Ge(111) (Fd3̄m) with a Ge(100) (Fd3̄m) overlayer
functional: ML-r2SCAN+rVV10 with HSE06 band edges
valence offset (film less substrate): 0.00 eV

AlF₃(112̄0) (R3̄c) with a CaI₂(0001) (P3̄m1) overlayer
functional: ML-r2SCAN+rVV10 with HSE06 band edges
valence offset (film less substrate): 6.21 eV

orthorhombic Ca₇IrN₆ (Ibam)
functional: ML-r2SCAN meta-GGA
bulk modulus: 89 GPa

cubic Na₂TlBi(331) (Fm3̄m)
functional: ML-r2SCAN meta-GGA
ionization potential: 3.34 eV

amorphous Ti69Si20Bi11 oxide
functional: ML-r2SCAN with HSE06's shift
remark: a learned potential made the glass; this method failed a lab check
estimated Tauc gap: 4.02 eV

a-GeSiS (atomic ratio Ge:Si:S = 8:6:86)
functional: ML-r2SCAN+D3
remark: a learned potential made the glass
formation energy: -0.14 eV/atom

trigonal Al₂Fe₄CuAgSe₈ (P3̄m1)
functional: ML-r2SCAN+rVV10
shear modulus: 17.8 GPa

Sr₃GeO(010) (Pnma) with a Zn₃P₂(001) (P4₂/nmc) overlayer
functional: ML-r2SCAN+rVV10 with HSE06 band edges
valence offset (film less substrate): -0.42 eV

orthorhombic Ca₄Mn₂Al₂O₁₁ (Fmmm)
functional: ML-r2SCAN+U
mean electron mass: 0.59 electron masses

RhSnCl5 (P212121), Sb on Sn's site
functional: an ML model of the study of a defect (r2SCAN+rVV10, against HSE06's band edges)
remark: further charges may be stable
defect's formation energy in mid-gap, under the growth that favours it: 0.79 eV

tetragonal Lu₂Cu₂Sn(310) (P4/mbm)
functional: ML-r2SCAN meta-GGA
work function: 3.76 eV

hexagonal Ba₄SI₆ (P6₃mc)
functional: ML-HSE06 hybrid DFT
electronic permittivity: 3.83

monoclinic Cs₃GeTe₃ (C2/c), Co interstitial (Coᵢ)
functional: an ML model of the study of a defect (r2SCAN+rVV10, against HSE06's band edges)
remark: further charges may be stable
defect's formation energy in mid-gap, under the growth that favours it: 1.72 eV

trigonal Lu₃Sb₂S (P3̄m1)
functional: ML-DFT (PBEsol)
resistivity at 300 K: 24.1 μΩ cm

rhombohedral BaSr₆O(AsO₄)₄ (R3̄m)
functional: ML-HSE06 hybrid DFT
estimated band gap: 4.77 eV

ScNiSi on AlGaN2(10-10)
functional: ML-r2SCAN with HSE06 band edges
remark: this method failed a lab check
electron barrier: 1.93 eV

Zn(0001) in contact with valentinite-structured Sb₂O₃(100)
functional: ML-r2SCAN+rVV10 with HSE06 band edges
electron barrier: 1.14 eV

monoclinic K₃AlO₃ (C2/m)
functional: ML-r2SCAN meta-GGA
electronic permittivity: 2.58

tetragonal Ca₃La₁₀Tl₆Si₁₂Rh₁₂ (P4mm)
functional: ML-r2SCAN meta-GGA
plasma frequency: 2.44 eV

TiNbO4 (Cmmm)
functional: ML-r2SCAN meta-GGA
bulk modulus: 236 GPa

cubic V₃Zn₂O(100) (P4₁32)
functional: ML-r2SCAN meta-GGA
surface energy: 2.28 J/m²

tetragonal Hf₄Co₄Ga₂SbAs (I4̄2m)
functional: ML-r2SCAN meta-GGA
estimated band gap: 0.87 eV

orthorhombic SrY₁₅Si₁₆(111) (Cmm2)
functional: ML-r2SCAN meta-GGA
adsorption energy of F by r2SCAN: -2.57 eV

amorphous SiO₂/HfO₂ interface modified by a layer of terbium oxide
functional: ML-r2SCAN meta-GGA
remark: a learned potential made the glass; this method failed a lab check; the HfO2 is largely crystalline
threshold shift: -0.410 V

SiO₂–SnY interface
functional: ML-r2SCAN meta-GGA
remark: a learned potential made the glass; this method failed a lab check
effective work function: 3.51 eV

PbZrI6 (P-31c), interstitial Ag
functional: an ML model of the study of a defect (r2SCAN+rVV10, against HSE06's band edges)
remark: further charges may be stable
defect's formation energy in mid-gap, under the growth that favours it: 0.24 eV

orthorhombic copper(II) tantalate (Immm), O vacancy (V_O)
functional: ML-HSE06 hybrid DFT
remark: further charges may be stable
transition level above valence band (0/-1): 2.92 eV

amorphous As15Ta9S76
functional: ML-r2SCAN with HSE06's shift
remark: a learned potential made the glass; this method failed a lab check
estimated Tauc gap: 1.95 eV

triclinic KTlSrCl₆ (P1̄)
functional: ML-r2SCAN+rVV10
mean electron mass: 1.40 electron masses

NaBa3Ru2O9 (P63/mmc), neutral O vacancy, O-rich
functional: ML-r2SCAN meta-GGA
defect formation energy: 2.10 eV

Pr(0001) (P6₃/mmc) on YPtSb(100) (F4̄3m)
functional: ML-r2SCAN+rVV10 with HSE06 band edges
remark: this method failed a lab check; 4f levels left out
electron barrier: 0.63 eV

ZnₓCd₁₋ₓSe (x = 0.4375)/MgS₁₋ₓSeₓ (x = 0.75) interface, coherently strained to (110)-oriented InP
functional: ML-HSE06 + spin-orbit coupling
remark: this method failed a lab check
electron barrier from the first layer into the second: 0.98 eV